Learned estimates of DFT results for possibly hypothetical materials (not first-principles results)

Q: What does ML-DFT (r2SCAN) give for the Zr3GaSe(131) surface in Cmcm, orthorhombic?
A: The surface energy is 1.52 J/m^2.

Task: estimate the ML-r2SCAN with HSE06 band edges result for the VNi2–ZnO(0001) interface (remark: this method failed a lab check).
Answer: ΦBn -0.75 eV

Q: What does ML-hybrid DFT (HSE06) give for the (110) surface of Na2ZnPo2 in Ibam (from the bulk band edges)?
A: The ionization potential (IP) is 4.03 eV.

Task: estimate the ML-DFT (r2SCAN) result for Mg3Zn2HPt3 in P-62m, hexagonal.
Answer: bulk modulus B 120 GPa

Q: What does ML-r2SCAN+rVV10 give for non-crystalline Hf27.4Si4.5Sr3.8Ca1.9O48.7N13.7 (remark: a learned potential made the glass)?
A: The mass density ρm is 8.03 g/cm³.

Q: What does ML-HSE06 + SOC give for the InxGa1−xAs (x = 0.125)/InxAl1−xAs (x = 0.875) interface on InP(001) (remark: this method failed a lab check)?
A: The conduction band offset ΔEc (positive if lower in the first layer) is -0.11 eV.

Task: estimate the ML-DFT (r2SCAN) result for PtSi on F-terminated diamond(001).
Answer: interface energy E_int -2.80 J/m^2

Task: estimate the ML-DFT (r2SCAN) result for a-HfSiO4 covered by Ga3Cr, interfacial oxygen 7 nm⁻² (remark: a learned potential made the glass; this method failed a lab check).
Answer: effective gate work function φm,eff 4.69 eV

Q: What does ML-HSE06 + SOC give for the InxGa1−xAs (x = 0.0625)/Si1−xGex (x = 0.71875) interface on GaAs(001) (remark: this method failed a lab check)?
A: The conduction band offset ΔEc (positive if lower in the first layer) is 0.06 eV.

Task: estimate the ML-r2SCAN with HSE06 band edges result for Li on Sr's site in Sr2PO3N in Pnma (remark: further charges may be stable).
Answer: acceptor level (−1/0) above Ev 1.23 eV

Task: estimate the ML-r2SCAN+rVV10 result for CuZn(110)/SiO2(110) (rutile type) (remark: this method failed a lab check).
Answer: work of separation 0.77 J/m^2

Q: What does ML-DFT (r2SCAN) give for TiRhCuAl in F-43m, cubic?
A: The shear modulus of elasticity is 54 GPa.